Estimates, from a fitted model

Columns: ML-estimated κ_L [W/(m K)]; ML-estimated bulk modulus [gigapascals]; ML-estimated microhardness [GPa]
Bi8La3Sr6Rb 0.82 35.9 1.76
Ag7Si 1.16 104 2.61
CuZnP 2.14 92 3.48
Nd2Li2CN4 2.80 89 5.4
MgEu2Sb2 (P63/mmc) 0.91 39.7 2.66
Yb2Cd 2.64 31.2 0.87
SnAg2ZnTe4 1.06 39.4 1.47
Ca5OTe4 (Immm) 2.84 45.3 2.24
Te4GeZnAg2 0.85 42.5 1.77
La0.89Fe4Bi1.202Sb10.818 1.29 89 4.24
CaCsAs 1.27 22.9 1.77
NbGeS 10.2 139 5.2
Bi2EuMn2 2.85 35.3 1.73
V6Al2Eu5 (Pbam) 4.64 52 2.43
Li2KSb 2.07 21.3 1.66
Fe0.5Co0.5As2 12.2 137 8.3
Ta0.81Co0.9Ni0.1Sb 2.50 151 7.7
FeSb6S 1.35 64 2.65
FeSb1.84P0.16 4.95 94 5.1
Sr0.94Fe3.2Ru0.8Sb12.08 1.56 91 4.30
Sr0.9Be0.1Cu2Sb2 1.68 66 2.73
AgCl2 0.56 26.0 0.460
ordered In0.5Al0.5 4.27 54 0.65
O6FeSb2 13.2 178 8.6
Al2TiSi 14.2 112 4.77
TaTeLa 4.35 66 2.99
YbMg2Fe2 4.91 57 2.61
SnAlTe3 1.04 29.2 1.44
GaTeSe (F-43m) 2.09 32.2 1.70
EuAl3S6 2.48 48.6 3.52
Ga2Ge5Bi8Te20 0.395 36.0 0.76
GaAs0.8Sb0.2 17.0 70 6.0